{"formula": "Mo(110)–ZnTiO3(10−14) (ilmenite type) interface", "xc": "ML-r2SCAN+rVV10", "remark": "this method failed a lab check", "interfacial cleavage energy [J m⁻²]": 2.09}
{"formula": "Cu(111)–ZrO2(110) (polar orthorhombic hafnia structure) interface", "xc": "ML-r2SCAN+rVV10", "remark": "this method failed a lab check", "interfacial cleavage energy [J m⁻²]": 1.30}
{"formula": "Os(0001)–MoB(110) (α-MoB type) interface", "xc": "ML-r2SCAN+rVV10", "remark": "this method failed a lab check", "interfacial cleavage energy [J m⁻²]": 4.73}
{"formula": "Os(0001)–TiSi-terminated Ti5Si3(10−11) (Mn5Si3 type) interface", "xc": "ML-r2SCAN+rVV10", "remark": "this method failed a lab check", "interfacial cleavage energy [J m⁻²]": 4.60}
{"formula": "CuAu(101)–NbN(110) (rock salt type) interface", "xc": "ML-r2SCAN+rVV10", "remark": "this method failed a lab check", "interfacial cleavage energy [J m⁻²]": 2.63}
{"formula": "Pd(111)–TiSi2(010) (C49 structure) interface", "xc": "ML-r2SCAN+rVV10", "remark": "this method failed a lab check", "interfacial cleavage energy [J m⁻²]": 4.34}
{"formula": "Ca(001)–ZrN(110) (rock salt type) interface", "xc": "ML-r2SCAN+rVV10", "remark": "this method failed a lab check", "interfacial cleavage energy [J m⁻²]": 2.38}
{"formula": "CuZn(110)–SiO2(111) (α-cristobalite structure) interface", "xc": "ML-r2SCAN+rVV10", "remark": "this method failed a lab check", "interfacial cleavage energy [J m⁻²]": 0.57}